Estimated by a model fitted to DFT

With ML-estimated HSE, we obtain for a Nb_{Al}-Ti_{Al} pair in alpha-Al2O3 (remark: shallow levels aren't counted) a (+/0) level relative to the valence band maximum of 4.89 eV.
With ML-estimated HSE, we obtain for a Ni_{Hf}-O_{i} pair in o-HfO2 (space group Pca2_1, No. 29) (remark: shallow levels aren't counted) a (−/2−) level relative to the valence band maximum of 1.83 eV.